The following values are all machine-learning estimates of the named functional's results, rather than calculations or measurements. Some random noise has been added.

Estimated r2SCAN solute segregation energy (energy with the dopant at its preferred interface site less that with it in the semiconductor) for a single B interstitial at the boundary between SiGe(110) and a film of Ti (remark: an idealized interface): -3.09 eV.
Density functional theory with estimated r2SCAN puts the solute segregation energy (energy with the dopant at its preferred interface site less that with it in the semiconductor) for an interface between Ga and Si(111) containing one Sc atom in an interstitial position (remark: an idealized interface) at about -2.75 eV.
Q: What is the estimated r2SCAN solute segregation energy (energy with the dopant at its preferred interface site less that with it in the semiconductor) for the Zn_Si substitutional defect at the boundary between Si(111) and a film of TaRu (relaxed from COD 1523017) (remark: an idealized interface)? A: -2.1 eV.
The dopant segregation energy (best interface site relative to the semiconductor interior, negative if the interface is preferred) that estimated r2SCAN assigns to an extra F atom between lattice sites placed at the CaSi-on-Si(110) interface (remark: an idealized interface) is -3.1 eV.
With estimated r2SCAN, the dopant segregation energy (positive if the dopant prefers the semiconductor interior to every interface site) for interstitial vanadium at the buried interface of NiGe-covered Si(111) (remark: an idealized interface) is -1.8 eV.
For the energy of segregation (dopant at the optimal interface site minus dopant in the semiconductor) for interstitial Zr at the interface of Sr on Si(110) (remark: an idealized interface), the estimated r2SCAN value is about -2.22 eV.
Estimated r2SCAN | the La3Sn7/SiGe(001) interface with N at an interstitial site (remark: an idealized interface) | minimum segregation energy (interface minus semiconductor interior, at the most favourable site) | -2.2 eV
This section concerns In on the Si sublattice in the interfacial region of Cu/Si(001) (remark: an idealized interface), whose segregation energy per atom (most stable interface position minus a position inside the semiconductor) in estimated r2SCAN is -1.1 eV.
Modelling H at an interstitial site at the NiSb/SiGe(001) interface (remark: an idealized interface) with estimated r2SCAN, one finds that the interfacial segregation energy is about -2.0 eV.
Q: What is the estimated r2SCAN segregation energy (energy change on moving the dopant from inside the semiconductor to its most stable interface site) for an interstitial W atom at the interface of Ga on Si(001) (remark: an idealized interface)? A: -2.0 eV.
The best-site segregation energy that estimated r2SCAN assigns to Ru at an interstitial site at the interface of amorphous Al0.6Si0.4O1.7 on Si(001) (remark: an idealized interface; a learned potential made the glass) is about -0.10 eV.
Evaluating the segregation energy per dopant atom for a single Ta interstitial at the interface that Si(110) forms with V3Si (A15) (remark: an idealized interface) with estimated r2SCAN gives -2.1 eV.
Question: For an extra O atom between lattice sites at the interface between NiSi and Ge(001) (remark: an idealized interface), what is the interface segregation energy in estimated r2SCAN? Answer: -0.4 eV.
If you need the segregation energy per dopant atom for an interstitial Co atom where Mo (bcc) meets Si(111) (remark: an idealized interface), estimated r2SCAN gives about -1.8 eV.
Density functional theory with estimated r2SCAN puts the segregation energy (dopant energy at the best interface site minus that inside the semiconductor) for one Te atom in place of a host Si atom at an interface site in the YGe (CrB type)/Si(001) stack (remark: an idealized interface) at -2.5 eV.
Q: What is the estimated r2SCAN dopant segregation energy (positive if the dopant prefers the semiconductor interior to every interface site) for the Na_i defect at the junction of Ru and SiGe(001) (remark: an idealized interface)? A: -1.6 eV.
Our estimated r2SCAN estimate of the interfacial dopant segregation energy for an interface between Cu and Ge(001) containing the Nb_i defect (remark: an idealized interface) is about -2.30 eV.
Turning to NiSi2 on Ge(001) with a substitutional B atom at the interface (remark: an idealized interface), the estimated r2SCAN segregation energy (energy change on moving the dopant from inside the semiconductor to its most stable interface site) amounts to -1.3 eV.
